Within ML-r2SCAN, tetragonal Ni2 Sc1 Ti2 (P4/mbm) is found to have a cohesive energy of 4.83 eV/atom. tetragonal Rh1 Sn2 Y2 Zn4 (I4/mmm) was studied in ML-r2SCAN, where its rms Fermi velocity equals 5.70 ×10⁵ m/s. Within ML-r2SCAN+U shifted to the HSE06 gap, K6CaF8 (Immm) is found to have a refractive index at 589 nm of 1.38. Within ML-r2SCAN, monoclinic Hf1 Mg3 O9 Si2 (P2₁/c) is found to have a r2SCAN gap without the coupling of 5.61 eV. monoclinic As1 Mg2 P3 Si2 (C2) was studied in ML-r2SCAN+rVV10 and r2SCAN, where its largest longitudinal e equals 0.23 C/m². Within ML-r2SCAN with HSE06 band edges, LaH₂ on ZnO(0001) (remark: this method failed a lab check) is found to have a hole barrier of 3.02 eV. Within ML-r2SCAN+SOC, monoclinic Be1 Li1 N1 (P2₁/c) is found to have a valence spin splitting of 0.00 meV. triclinic Bi1 Fe2 O6 Si1 (P1) was studied in ML-r2SCAN+U, where its estimated gap slope with log volume equals 1.46 eV. Within ML-r2SCAN+U, RaFe2Tc2O8 (P-1) is found to have a bulk over shear modulus of 2.22. Within ML-r2SCAN, monoclinic Cu3 Na1 S2 (C2/m) is found to have a hydrostatic bulk modulus of 58 GPa. tetragonal Al10 Hg2 La7 V2 (I4̄m2) was studied in ML-r2SCAN, where its density equals 5.70 g/cm³. RhSi3As2 (P1) was studied in ML-r2SCAN, where its vibrational free energy (600 K) equals -90 meV/atom. Within ML-r2SCAN, monoclinic In3 Na3 Nb1 Pb2 Se4 Te6 (C2/m) is found to have a distance to the next conduction band of 0.35 eV. Within ML-r2SCAN, tetragonal Ba2 Ca1 Sn4 Zr3 (I4/mmm) is found to have a longitudinal sound speed of 3.91 km/s. Within ML-r2SCAN+U, trigonal Bi1 Co1 O6 Se1 (P3̄1c) is found to have a formation energy with spin-orbit coupling of -1.06 eV/atom. Within ML-r2SCAN+rVV10 shifted to the HSE06 gap, monoclinic In1 K3 S3 (C2/m) is found to have a refractive index at 589 nm of 1.98. Within ML-r2SCAN+rVV10, an Im3̄m Fe(111)/R3̄m Ba₂NF(101̄1) junction is found to have an interface dipole of 2.60 eV. Within ML-r2SCAN, triclinic Cd2 Hf1 O6 Si1 (P1̄) is found to have a cohesive energy of 5.55 eV/atom. triclinic Co1 La3 Pt1 (P1̄) was studied in ML-r2SCAN, where its resistivity times mean free path along best axis equals 22.0 ×10⁻¹⁶ Ω m². ScPdV2 (Cmcm) was studied in ML-r2SCAN, where its interband ε2 (0.5 eV) equals 61. Within ML-r2SCAN, tetragonal ordered BeS₀.₇₅Se₀.₂₅ (P4̄m2) is found to have a highest phonon frequency of 680 cm-1. Within ML-r2SCAN, tetragonal Au1 Ge4 La2 Pt3 (P4̄m2) is found to have a bulk over shear modulus of 2.94. Within ML-r2SCAN, rhombohedral Ag2 Hf1 O12 Te3 (R3̄m) is found to have a hole mass (in the ab plane) of 7.1 m_e. rhombohedral Al1 Dy4 Ni1 Pd2 (R3̄m) was studied in ML-r2SCAN, where its interband ε2 (0.5 eV) equals 84. orthorhombic silver thioarsenate (Pmn2₁) was studied in ML-r2SCAN+rVV10 and r2SCAN, where its highest polar longitudinal frequency equals 398 cm-1. Within ML-r2SCAN, triclinic Ca10 In1 Nb5 Te24 (P1) is found to have an electron density of states mass of 2.53 m_e. tetragonal Ga3 Ge4 Nb5 Tc3 Zn4 (P4/mmm) was studied in ML-r2SCAN, where its resistivity times mean free path along worst axis equals 40.1 ×10⁻¹⁶ Ω m². Within ML-r2SCAN+rVV10 shifted to the HSE06 gap, triclinic C₂₀H₁₅N₃O (P1̄) is found to have an estimated onset above band gap of 0.053 eV. monoclinic As2 O8 P1 Rb1 (Cm) was studied in ML-r2SCAN shifted to the HSE06 gap, where its efficiency of an ideal solar cell 0.5 μm thick by direct absorption equals 0.0 %. orthorhombic As1 Mo3 Ti4 (Pmmm) was studied in ML-r2SCAN, where its permittivity at 633 nm (ε2) equals 26.4. ErNiGeSi2 (Cmmm) was studied in ML-r2SCAN, where its interband ε2 (1 eV) equals 24.4. Within ML-r2SCAN+SOC, orthorhombic Ca1 Ce2 Se4 (Pnma) is found to have a valence spin splitting of 0.01 meV.